{"compound": "tetragonal RhPt3Si2", "space_group": "P-4m2", "system": "(112)-oriented surface", "method": "ML-DFT-PBEsol", "surface energy [J/m²]": 2.03}
{"compound": "Ru", "space_group": "P63/mmc", "system": "dilute Au solute", "method": "ML-DFT-r2SCAN", "solution energy relative to the elemental solute [eV]": 1.45}